# Estimates from a network trained on simulations for possibly hypothetical materials

[ML-r²SCAN+rVV10 with HSE06 band edges] orthorhombic V2O5 (vanadia) in #62, vanadium vacancy (remark: further charges may be stable): acceptor ionization energy (0/-1) = 1.9 eV
[ML-DD-RSH-CAM] cubic Ag3NbS4 in #215, gold-on-niobium substitution (remark: further charges may be stable): acceptor ionization energy (0/-1) = 1.2 eV
[ML-HSE06] monoclinic Cu2ZnSiSe2S2 in #5, lithium-on-zinc substitution (remark: further charges may be stable): acceptor ionization energy (0/-1) = 0.1 eV
[ML-r²SCAN with HSE06 band edges] SrC2O2N2 in R3c, S on N's site (remark: further charges may be stable): acceptor ionization energy (0/-1) = 5.0 eV
[ML-r²SCAN+rVV10 with HSE06 band edges] tetragonal AgZn2InTe4 in #121, nitrogen-on-tellurium substitution (remark: further charges may be stable): acceptor ionization energy (0/-1) = 0.0 eV
[ML-HSE06] orthorhombic AlF3 (aluminum trifluoride) in #63, tellurium-on-fluorine substitution (remark: further charges may be stable): acceptor ionization energy (0/-1) = 6.7 eV
[ML-r²SCAN+rVV10 with HSE06 band edges] monoclinic Ag2Al2Te3S in #5, lithium-on-aluminum substitution (remark: further charges may be stable): acceptor ionization energy (0/-1) = 0.3 eV
[ML-r²SCAN with HSE06 band edges] trigonal LaGeAsO6 in #149, arsenic self-interstitial (remark: further charges may be stable): acceptor ionization energy (0/-1) = 4.4 eV